Rough figures, taken from calculations and perturbed at random.

In approximate DFT-HSE06, the migration barrier (along [0 1 0]) associated with diffusion of interstitial N in zircon-type HfSiO$_{4}$ (q=-3) is 1.83 eV.
The approximate DFT-HSE06 number for the migration barrier (in all three dimensions) of diffusion of interstitial Ga in garnet Y$_{3}$Al$_{5}$O$_{12}$ (q=+1) is 0.64 eV.
Density functional theory with approximate DFT-HSE06 puts the migration barrier (in all three dimensions) for Ga migration by the interstitial mechanism in MgO (Fm-3m, rock-salt, charge +1) at 1.19 eV.
System: Si migration by the interstitial mechanism in BeO (P63mc, wurtzite, charge +4) (remark: In r2SCAN another form that isn't compact lies up to 0.5 eV below the one that the barrier counts from); functional: approximate DFT-HSE06; migration barrier (within the (0 0 1) plane): 1.86 eV.
Within the approximate DFT-r2SCAN approximation, the migration barrier (in all three dimensions) for Si migration by the vacancy mechanism in BAs (F-43m, zinc-blende, on B's site, paired with a vacancy of B, charge -2) takes the value 3.91 eV.
The migration barrier (along [0 0 1]) for diffusion of interstitial B in α-quartz SiO$_{2}$ (q=+3), according to approximate DFT-r2SCAN, is 0.42 eV.
Method: approximate DFT-r2SCAN; property: migration barrier (in all three dimensions); structure: diffusion of interstitial Sb in bixbyite Y$_{2}$O$_{3}$ (q=+5) (remark: r2SCAN's barrier changed by -0.42 eV from the smaller supercell to the larger, so it may not be converged in the cell's size; In r2SCAN a form with the displaced host atom further from the guest, or the host further rearranged, lies up to 0.3 eV below the lowest compact form); value: about 1.93 eV.
For diffusion of interstitial Br in diamond-cubic C (q=+1), the approximate DFT-r2SCAN migration barrier (in all three dimensions) is 6.2 eV.
What does approximate DFT-r2SCAN give for the migration barrier (along [0 1 0]) of diffusion of interstitial Ga in θ-Al$_{2}$O$_{3}$ (q=+3)? about 0.11 eV.
The migration barrier (within the (0 0 1) plane) for diffusion of interstitial In in hexagonal La$_{2}$O$_{3}$ (q=+3) (remark: The lowest form's or the saddle's largest moves, in the smaller cell and then in HSE06, add up to over 0.8 Å, so HSE06's value is less sure), according to approximate DFT-r2SCAN, is about 1.44 eV.
The approximate DFT-HSE06 prediction for the migration barrier (in all three dimensions) of migration of the $\mathrm{B_{Ga}}$–$\mathrm{Va_{Ga}}$ pair in zincblende GaP (q=-3) (remark: The lowest form's or the saddle's largest moves, in the smaller cell and then in HSE06, add up to over 0.8 Å, so HSE06's value is less sure) is 3.66 eV.
In the approximate DFT-r2SCAN description of diffusion of interstitial Ca in rhombohedral YOF (q=+2) (remark: In r2SCAN the search met a form with two or more host atoms on other elements' sites, 2.2 eV under the path's top), the migration barrier (in all three dimensions) is 3.79 eV.
When diffusion of interstitial Si in hexagonal BN (q=0, unpaired electrons: 2) is treated with approximate DFT-HSE06, the migration barrier (within the (0 0 1) plane) is about 0.5 eV.
This section concerns migration of the $\mathrm{S_{O}}$–$\mathrm{Va_{O}}$ pair in β-Ga$_{2}$O$_{3}$ (q=0), whose migration barrier (along [0 1 0]) in approximate DFT-r2SCAN is 3.41 eV.
